Machine-learning estimates, not calculations

estimated r2SCAN+rVV10 predicts that Cmcm TiSi2(010) on Cmcm CaPtO3(110) (remark: this method failed a lab check: work of separation) has an interface separation energy of 4.07 J/m2. estimated r2SCAN+rVV10 predicts that P6/mmm BaAg5(0001) on Im-3m W(110) has an interface separation energy of 2.91 J/m2. estimated r2SCAN+rVV10 gives P6/mmm TaB2(10-12) on Cmcm Zr3AlN(001) an interface separation energy of 3.71 J/m2. estimated r2SCAN+rVV10 gives the orthorhombic FeAl₃Si₂(100)/δ-NbN(100) interface an interface separation energy of 1.77 J/m2.